Estimated by a model fitted to DFT

Fm-3m Li3Sb(110) on F-43m BN(110)
functional: surrogate r2SCAN+rVV10
interfacial work of separation: 0.9 J/m2

tetragonal Ti5Te4(110) deposited on titanium disilicide (010) (Cmcm)
functional: surrogate r2SCAN+rVV10
interfacial work of separation: 2 J/m2

cubic Sr3SnO(100) deposited on β-TeO3(01-12)
functional: surrogate r2SCAN+rVV10
remark: this method failed a lab check: work of separation
interfacial work of separation: 5.2 J/m2

cubic lead titanate (110) deposited on defect chalcopyrite zinc indium selenide (100)
functional: surrogate r2SCAN+rVV10
interfacial work of separation: 0.2 J/m2